{"compound": "trigonal BaCa₂Cu₃La₂", "space_group": "P3m1, No. 156", "method": "ML-DFT-r2SCAN", "estimated band gap [eV]": 0.00}
{"compound": "tetragonal Ni₅SiZn", "space_group": "I4mm, No. 107", "method": "ML-DFT-r2SCAN", "ω_p [eV]": 3.78}
{"compound": "a-As₃₃Ta₆₇", "method": "ML-r2SCAN with HSE06's shift", "remark": "a learned potential made the glass; this method failed a lab check", "estimated optical band gap (Tauc) [eV]": 2.76}
{"compound": "ErSb contact on AlGaN₂(0001)", "method": "ML-r2SCAN with HSE06 band edges", "remark": "this method failed a lab check; 4f levels left out", "electron Schottky barrier [eV]": 1.38}
{"compound": "AgB3", "space_group": "P63/mmc", "system": "(10-12) surface", "method": "ML-DFT-r2SCAN", "electron work function [eV]": 4.85}
{"compound": "melt-quenched amorphous SiAlOxNy (Si:Al = 75:25, O:N = 55:45)", "method": "ML-r2SCAN+rVV10", "remark": "a learned potential made the glass", "ΔE_f [eV per atom]": -2.07}
{"compound": "monoclinic Ca₂FeO₁₂Pb₂Ti₃", "space_group": "Pm, No. 6", "method": "ML-r2SCAN+U", "E_f [eV per atom]": -2.72}
{"compound": "Ta5AgRu5", "space_group": "P-3m1", "method": "ML-DFT-r2SCAN", "E_f [eV per atom]": -0.24}
{"compound": "amorphous In62Ga25W13 oxide", "method": "ML-DFT-r2SCAN", "remark": "a learned potential made the glass", "static dielectric constant": 15.6}
{"compound": "trigonal AlNaP₂Sn(01-11)", "space_group": "P3m1, No. 156", "system": "from the bulk band edges", "method": "ML-DFT-HSE06", "ionization potential [eV]": 4.31}
{"compound": "hexagonal Ba₃Cr₂Se₉W", "space_group": "P6₃/mmc, No. 194", "system": "at 300 K", "method": "ML-r2SCAN+U", "isotopically pure lattice thermal conductivity [W/m·K]": 1.21}
{"compound": "tetragonal O₄PTl₂", "space_group": "I4/mmm, No. 139", "method": "ML-r2SCAN+U", "bulk modulus B [GPa]": 35.9}
{"compound": "monoclinic GePbS₈Sn₆", "space_group": "Cm, No. 8", "method": "ML-DFT-HSE06", "estimated band gap [eV]": 1.13}
{"compound": "Pt2SnS6", "space_group": "C2/m", "system": "As on S's site", "method": "ML-DFT-HSE06", "remark": "further charges may be stable", "ε(0/-1) − E_v [eV]": 0.79}
{"compound": "orthorhombic AlY₂", "space_group": "Pnma, No. 62", "method": "ML-DFT-r2SCAN", "ω_p [eV]": 2.18}
{"compound": "Pb3La2Sn3S12", "space_group": "Pmc21", "system": "(102) surface", "method": "ML-r2SCAN+rVV10", "ionization potential [eV]": 5.47}